Output of a DFT surrogate for known or invented materials:

Ba$_2$GeO$_4$ in P2$_1$/m, #11, temp. 300 K
functional: ML-DFT-r2SCAN
isotope-pure lattice thermal conductivity (LTC): 1.23 W/mK

Al$_3$GeKP$_4$ in P6$_3$mc, #186, temperature: 300
functional: ML-r2SCAN+rVV10
average LTC at 300 K excluding isotope scattering, from r2SCAN Boltzmann transport calculations: 12.8 W/mK

CaIrLu$_{16}$O$_{29}$Zr in P$\bar{6}$2c, #190, temperature: 300
functional: ML-DFT-r2SCAN
average LTC at 300 K excluding isotope scattering, from r2SCAN Boltzmann transport calculations: 3.8 W/mK

Bi$_3$LaS$_6$ in P2$_1$/m, #11
functional: ML-r2SCAN+rVV10
average LTC at 300 K excluding isotope scattering, from r2SCAN Boltzmann transport calculations: 1.41 W/mK

Be2Hf2AsP3 in C2
functional: ML-DFT-r2SCAN
average LTC at 300 K excluding isotope scattering, from r2SCAN Boltzmann transport calculations: 18.8 W/mK

F$_2$LiNiO in P2$_1$/c, #14, temp. 300 K
functional: ML-r2SCAN+U
isotope-pure lattice thermal conductivity (LTC): 5.7 W/mK

MnCuSiAgSe2S2 in Fmm2, at 300 K
functional: ML-DFT-r2SCAN
isotope-pure lattice thermal conductivity (LTC): 0.90 W/mK

Zr3O3N2 in Cmcm, at 300 K
functional: ML-DFT-r2SCAN
isotope-pure lattice thermal conductivity (LTC): 14.3 W/mK

AcAu$_3$NbO$_{23}$Ta$_7$ in Cc, #9, temperature: 300
functional: ML-DFT-r2SCAN
average LTC at 300 K excluding isotope scattering, from r2SCAN Boltzmann transport calculations: 1.43 W/mK

H$_3$LiMnO$_3$Rb in P$\bar{1}$, #2
functional: ML-DFT-r2SCAN
average LTC at 300 K excluding isotope scattering, from r2SCAN Boltzmann transport calculations: 1.62 W/mK

BiCsP$_4$Si$_4$ in P31m, #157
functional: ML-DFT-r2SCAN
average LTC at 300 K excluding isotope scattering, from r2SCAN Boltzmann transport calculations: 5.8 W/mK

Bi$_2$OS$_2$ in P$\bar{1}$, #2, temp. 300 K
functional: ML-r2SCAN+rVV10
isotope-pure lattice thermal conductivity (LTC): 1.63 W/mK

Ca$_2$SSe in Pmmn, #59, temp. 300 K
functional: ML-DFT-r2SCAN
isotope-pure lattice thermal conductivity (LTC): 10.2 W/mK

Al$_2$Ba$_3$Bi$_6$Ca$_8$Sr in P2$_1$/m, #11, temp. 300 K
functional: ML-r2SCAN+rVV10
isotope-pure lattice thermal conductivity (LTC): 0.95 W/mK

La2O3 in C2/m
functional: ML-DFT-r2SCAN
average LTC at 300 K excluding isotope scattering, from r2SCAN Boltzmann transport calculations: 2.46 W/mK

BaBiO$_6$Ta in P$\bar{3}$1c, #163, temp. 300 K
functional: ML-DFT-r2SCAN
isotope-pure lattice thermal conductivity (LTC): 2.89 W/mK

CMgN$_2$ in R$\bar{3}$m, #166
functional: ML-r2SCAN+rVV10
average LTC at 300 K excluding isotope scattering, from r2SCAN Boltzmann transport calculations: 26.9 W/mK

Cu2B2H3S in C2
functional: ML-DFT-r2SCAN
average LTC at 300 K excluding isotope scattering, from r2SCAN Boltzmann transport calculations: 1.90 W/mK

Cu2ZnGeO4 in P-4m2
functional: ML-DFT-r2SCAN
average LTC at 300 K excluding isotope scattering, from r2SCAN Boltzmann transport calculations: 9.2 W/mK

Al$_2$MgN$_4$Sn in I$\bar{4}$2m, #121
functional: ML-r2SCAN+rVV10
average LTC at 300 K excluding isotope scattering, from r2SCAN Boltzmann transport calculations: 75 W/mK

AsCsF$_4$O in P2$_1$/c, #14, temp. 300 K
functional: ML-DFT-r2SCAN
isotope-pure lattice thermal conductivity (LTC): 0.59 W/mK

SnCr2O8 in P21/c, temperature: 300
functional: ML-r2SCAN+rVV10
average LTC at 300 K excluding isotope scattering, from r2SCAN Boltzmann transport calculations: 2.20 W/mK

B$_2$H$_4$O$_6$Sr in C2/c, #15, temp. 300 K
functional: ML-DFT-r2SCAN
isotope-pure lattice thermal conductivity (LTC): 2.88 W/mK

BaO₅PdPr₂ in P4/mbm, calculated at 300 K
functional: ML-DFT-r2SCAN
isotope-pure lattice thermal conductivity (LTC): 2.79 W/mK